Q: What does ML-DFT-r2SCAN give for Ca3GeO2(SbO4)2 [P21/m] (at 300 K)?
A: The heat-capacity-weighted mean anharmonic linewidth relative to frequency (%) is 2.65.

Task: estimate the ML-r2SCAN+U result for CoNiO₄Ti [Cmcm, No. 63] (temperature: 300 K).
Answer: heat-capacity-weighted mean anharmonic linewidth relative to frequency (%) 1.69

Task: estimate the ML-DFT-r2SCAN result for RbAu3Ga2 [Pnma].
Answer: absorptive part of the interband relative permittivity at 1 eV 36.1

Task: estimate the ML-r2SCAN+rVV10 result for NiPdSr₂ [R3̄m, No. 166].
Answer: absorptive part of the interband relative permittivity at 1.25 eV 15.9